Learned estimates of DFT results for known or invented materials (not first-principles results).

[ML-r2SCAN meta-GGA] BaCa3Mg12Si6Ge2 (P-1, no. 2): electronic polarisability = 76 Å³ per formula unit
[ML-HSE06 hybrid DFT] CaLaAgSe3 (Pnma): electronic polarisability = 23.8 Å³ per formula unit
[ML-HSE06 hybrid DFT] LiBe2AlS4 (Pna21, no. 33): electronic polarisability = 16.9 Å³ per formula unit
[ML-HSE06 hybrid DFT] TlAgSnF6 (P312, no. 149): electronic polarisability = 12.0 Å³ per formula unit
[ML-r2SCAN+rVV10 and HSE06] MnC12N4H8Se2S2 (P-1): electronic polarisability = 41.1 Å³ per formula unit
[ML-HSE06 hybrid DFT] Sr3RhSbO7 (I4mm, no. 107): electronic polarisability = 20.4 Å³ per formula unit
[ML-HSE06 hybrid DFT] Na5Zr2F13 (C2/m): electronic polarisability = 15.7 Å³ per formula unit
[ML-HSE06 hybrid DFT] V9Cd6Cu2O25 (C2): electronic polarisability = 58.1 Å³ per formula unit